Surrogate-model predictions

estimated r2SCAN+rVV10 predicts that a film of Hf$_2$Ge(112) on CsS(010) (remark: this method failed a lab check: work of separation) has a work of separation per unit area of 2.22 J/m^2.
estimated r2SCAN+rVV10 predicts that a film of SrWO$_4$(001) on tetragonal HfO$_2$(100) has a work of separation per unit area of 1 J/m^2.
estimated r2SCAN+rVV10 predicts that a film of TaB$_2$(10$\bar{1}$2) on ThNiSn(110) (remark: this method failed a lab check: work of separation) has a work of separation per unit area of 3.34 J/m^2.
estimated r2SCAN+rVV10 predicts that VC(110) covered by Sr(111) (remark: this method has passed no lab check, and failed one on pairs that react) has an interface separation energy of 2.63 J/m^2.
estimated r2SCAN+rVV10 gives a film of Al(111) on OsP$_2$(101) (remark: this method failed a lab check: work of separation) a work of separation per unit area of 2.44 J/m^2.
estimated r2SCAN+rVV10 predicts that a film of RbIO$_3$(11$\bar{2}$0) on MgF$_2$(100) has a work of separation per unit area of 0.7 J/m^2.
estimated r2SCAN+rVV10 gives a film of Co$_2$Al$_9$(101) on Rb$_2$PbCl$_6$(111) (remark: this method failed a lab check: work of separation) a work of separation per unit area of 1.75 J/m^2.
estimated r2SCAN+rVV10 predicts that Pnnm CrB4(101) on Fm-3m LaMg3(100) has a work of separation per unit area of 3 J/m^2.
estimated r2SCAN+rVV10 gives a film of KZnF$_3$(100) on BaSnO$_3$(110) a work of separation per unit area of 1.62 J/m^2.
estimated r2SCAN+rVV10 predicts that a film of VN(100) on NbP(001) has a work of separation per unit area of 3.34 J/m^2.
estimated r2SCAN+rVV10 gives HfSi(210) covered by TiAl(101) (remark: this method has passed no lab check, and failed one on pairs that react) an interface separation energy of 3.04 J/m^2.
estimated r2SCAN+rVV10 predicts that Ccce AuSn4(010) on Pm-3m ErMg(111) has a work of separation per unit area of 2.66 J/m^2.
estimated r2SCAN+rVV10 predicts that a film of AgCu$_2$PS$_4$(010) on SrV$_2$O$_6$(100) has a work of separation per unit area of 0.34 J/m^2.
estimated r2SCAN+rVV10 gives a film of In(101) on Ta$_2$Se(001) a work of separation per unit area of 0.55 J/m^2.
estimated r2SCAN+rVV10 predicts that a film of hexagonal Co(0001) on YCu$_5$(10$\bar{1}$0) has a work of separation per unit area of 3.25 J/m^2.
estimated r2SCAN+rVV10 gives a film of In(110) on LaSe(100) a work of separation per unit area of 1.16 J/m^2.
estimated r2SCAN+rVV10 predicts that a film of ZrIr$_3$(100) on HfTe$_3$(001) has a work of separation per unit area of 2.32 J/m^2.
estimated r2SCAN+rVV10 predicts that a film of PrH$_2$(111) on cubic C(110) (remark: this method failed a lab check: work of separation) has a work of separation per unit area of 3.3 J/m^2.
estimated r2SCAN+rVV10 gives a film of Nb$_4$AlC$_3$(0001) on Be$_2$C(111) (remark: this method failed a lab check: work of separation) a work of separation per unit area of 4.15 J/m^2.
estimated r2SCAN+rVV10 predicts that P4/nmm BaHCl(001) on Pnnm RuAs2(010) has a work of separation per unit area of 0.34 J/m^2.
estimated r2SCAN+rVV10 predicts that a film of SbI$_3$(01$\bar{1}$2) on PbS(111) has a work of separation per unit area of 0.31 J/m^2.
estimated r2SCAN+rVV10 gives a film of Ag(111) on Au(110) a work of separation per unit area of 2.25 J/m^2.
estimated r2SCAN+rVV10 gives Pmmn Cu3Al(100) on Pm-3m LaPd3(111) a work of separation per unit area of 2.77 J/m^2.
estimated r2SCAN+rVV10 gives Cmcm ZrSi2(010) on F-43m ZnS(110) (remark: this method failed a lab check: work of separation) a work of separation per unit area of 1.67 J/m^2.
estimated r2SCAN+rVV10 predicts that a film of Nb$_5$Ge$_3$(110) on CoSi$_2$(110) has a work of separation per unit area of 4.04 J/m^2.
estimated r2SCAN+rVV10 gives I4/mmm Pt2Si(101) on Pbcn W2C(010) a work of separation per unit area of 3.83 J/m^2.
estimated r2SCAN+rVV10 gives I-4 Zr3Te(100) on Fm-3m LiBr(110) (remark: this method failed a lab check: work of separation) a work of separation per unit area of 0.76 J/m^2.
estimated r2SCAN+rVV10 predicts that a film of Ba$_2$ZrS$_4$(001) on Y$_2$Ge$_2$O$_7$(001) has a work of separation per unit area of 0.81 J/m^2.
estimated r2SCAN+rVV10 predicts that Fm-3m MgO(100) on P312 SrGeTeO6(11-20) has a work of separation per unit area of 0.74 J/m^2.
estimated r2SCAN+rVV10 predicts that a film of Cs$_2$O(0001) on Sb$_2$Te$_3$(0001) has a work of separation per unit area of 0.46 J/m^2.
estimated r2SCAN+rVV10 gives a film of YPt$_3$(110) on LiPd(10$\bar{1}$0) a work of separation per unit area of 3.68 J/m^2.
estimated r2SCAN+rVV10 predicts that a film of RuO$_2$(110) on Ti$_2$GaC(0001) has a work of separation per unit area of 5.58 J/m^2.